Surrogate-model predictions

## ordered Hf<sub>0.5</sub>Zr<sub>0.5</sub>O<sub>2</sub> (Pc), lithium-rhenium pair (Li<sub>i</sub>–Re<sub>Zr</sub>), ordered alloy structure
ML-HSE06 results
binding energy (Fermi level at the host's own trapped hole's level, energy cost of separating the pair): -0.11 eV

## diamond (C), copper-phosphorus pair (Cu<sub>i</sub>–P<sub>C</sub>)
ML-predicted HSE06 results
binding energy (P<sub>C</sub>[+] + Cu<sub>i</sub>[-] -> (P<sub>C</sub>–Cu<sub>i</sub>)[0], energy cost of separating the pair): 2.01 eV